Estimated by a model fitted to DFT

ML-predicted r2SCAN+rVV10 predicts that the Fd$\bar{3}$m LaRh$_2$ (110)/P31c Si$_3$N$_4$ (10$\bar{1}$0) interface (remark: this method failed a lab check: work of separation) has a separation work of 3.58 J m⁻².